ML estimates for materials that may not exist:

Q: What does ML-r²SCAN+U give for Li4 Ni2 O12 Pa2 W1 (space group No. 4)?
A: The splitting between the top valence band and the next same-spin band is 0.035 eV.

Task: estimate the ML-r²SCAN+U result for Co1 F7 Ra2 (space group No. 62).
Answer: splitting between the top valence band and the next same-spin band 0.001 eV

Task: estimate the ML-r²SCAN+rVV10 result for Ga1 I6 U1 (space group No. 12).
Answer: splitting between the top valence band and the next same-spin band 0.160 eV

Task: estimate the ML-r²SCAN+U result for Ga2 Np1 O6 (space group No. 12).
Answer: splitting between the top valence band and the next same-spin band 0.442 eV

Task: estimate the ML-DFT (r2SCAN) result for Gd1 Ge1 I1 N2 (space group No. 11).
Answer: splitting between the top valence band and the next same-spin band 0.109 eV

Q: What does ML-r²SCAN+rVV10 give for C26H26Cu2N8O8 (space group P-1)?
A: The splitting between the top valence band and the next same-spin band is 0.130 eV.

Q: What does ML-r²SCAN+U give for Cs2CoPt3F12 (space group I-42d)?
A: The splitting between the top valence band and the next same-spin band is 0.029 eV.

Task: estimate the ML-r²SCAN+rVV10 result for F6 Sn1 V1 (space group No. 13).
Answer: splitting between the top valence band and the next same-spin band 0.007 eV

Task: estimate the ML-DFT (r2SCAN) result for Mo1 O8 Pu1 Rb1 S1 (space group No. 82).
Answer: splitting between the top valence band and the next same-spin band 0.037 eV

Task: estimate the ML-r²SCAN+U result for Mg2 Mo1 Na3 O6 (space group No. 2).
Answer: splitting between the top valence band and the next same-spin band 1.664 eV

Task: estimate the ML-r²SCAN+U result for Cd3 Cu1 O8 Th2 (space group No. 5).
Answer: splitting between the top valence band and the next same-spin band 0.441 eV

Q: What does ML-DFT (r2SCAN) give for K5Zr2Cr2Ag2TeSe10 (space group P-1)?
A: The splitting between the top valence band and the next same-spin band is 0.104 eV.